Estimates for ideal, clean interfaces

Ta5N6(0001) (P6_3/mcm) grown on ThNi2(0001) (P6/mmm)
functional: surrogate r²SCAN+rVV10
work of separation: 2.78 J/m²

Pt2Si(101) (I4/mmm) grown on CaSb2O6(10-11) (P-31m)
functional: surrogate r²SCAN+rVV10
remark: this method failed a lab check: work of separation
work of separation: 1.22 J/m²

SrCaGe(100) (Pnma) grown on AlSb(111)B (F-43m)
functional: surrogate r²SCAN+rVV10
work of separation: 1.39 J/m²

Co2Si(001) (Pnma) grown on Ti5Te4(110) (I4/m)
functional: surrogate r²SCAN+rVV10
work of separation: 1.74 J/m²